## Ti5Ru4GeO18 in P1
ML-HSEsol results
formation enthalpy: -2.3 eV atom⁻¹